bilayer AlSnSe3 / ML-r2SCAN+rVV10 (remark: this method failed a lab check) / work of separation 0.275 J m-2
CaZn4MoO8 (No. 12), for T = 300 K / ML-r2SCAN meta-GGA / lattice contribution to thermal conductivity in the isotopically pure limit 3.06 W/mK
Ba3In2Ga15Rh4 (No. 216) / ML-r2SCAN meta-GGA / shear modulus μ 41.2 GPa
(130)-oriented GdCrO4 surface (No. 15) / ML-r2SCAN meta-GGA / surface formation energy 0.78 J m-2
non-crystalline Si0.65Al0.18Y0.17Ox / ML-r2SCAN meta-GGA (remark: a learned potential made the glass) / predicted E_gap (incl. tail states) 4.72 eV
MgZnSi2N4 (No. 7) / ML-r2SCAN meta-GGA / r2SCAN-calculated ε_inf 4.39
amorphous C67N16Al17 oxynitride with 23% N / ML-r2SCAN+rVV10 (remark: a learned potential made the glass) / volumetric mass density 3.03 g cm⁻³
Cs2SmF5 (No. 45) / ML-r2SCAN meta-GGA / high-frequency relative permittivity 2.21
F-43m AlAs(110) on P63/m Ba4Ta2O9(10-10) / ML-r2SCAN+rVV10 with HSE06 band edges / valence-band edge of AlAs above that of Ba4Ta2O9 1.26 eV
CaSiN2 (No. 122), V_{Si} center / ML-r2SCAN with HSE06 band edges (remark: further charges may be stable) / (1+/0) thermodynamic transition level above the valence band edge 1.98 eV
non-crystalline Ag–Sb–Te (7 at.% Ag, 6 at.% Sb and 87 at.% Te) / ML-r2SCAN+rVV10 (remark: a learned potential made the glass) / volumetric mass density 6.09 g cm⁻³
In3V on amorphous Al2O3 with 2 O/nm² between them / ML-r2SCAN meta-GGA (remark: a learned potential made the glass; this method failed a lab check) / eWF 4.34 eV
NiAg6Au (No. 187) / ML-r2SCAN meta-GGA / K0 118 GPa
Zn (I4/mmm), dilute La solute / ML-r2SCAN meta-GGA / impurity solution energy relative to its pure element -0.24 eV
MoS2 monolayer in contact with VS2 / ML-r2SCAN+rVV10 / unrelaxed work of separation W_sep 0.33 J m-2
ZnSiAs2 (No. 122), H_{i} center / an ML model of the study of a defect (r2SCAN, against HSE06's band edges) (remark: further charges may be stable) / mid-gap defect formation energy in the most favourable chemical-potential limit 1.87 eV
C18H26CuN4O4S2 (No. 2) / ML-r2SCAN+rVV10 / electron effective mass 25.0 m0
Ge3Si (P-4m2), Ge migration by the vacancy mechanism, path: the easiest / ML-HSE06 on a learned potential's paths / activation energy for migration 0.40 eV
Sc2Mo3Si4 (No. 156) / ML-r2SCAN meta-GGA / shear modulus μ 111 GPa
ZnCr2O4(111)/WSe2(0001) interface / ML-r2SCAN+rVV10 (remark: this method failed a lab check) / work of separation 0.38 J m-2
SrIn2Bi2O (No. 123) / ML-r2SCAN+rVV10 / shear modulus μ 13.4 GPa
CsLaY4P4O17 (No. 4), neutral V_{Cs} center, μ_Cs at the Cs-rich limit / ML-r2SCAN meta-GGA / defect formation energy 3.31 eV
Sb2AsSe2 (No. 12), H_{i} center / ML-r2SCAN+rVV10 with HSE06 band edges (remark: further charges may be stable) / (1+/0) thermodynamic transition level above the valence band edge 0.39 eV
K5NaSr2S16 (No. 129) / ML-r2SCAN+rVV10 / shear modulus μ 14.0 GPa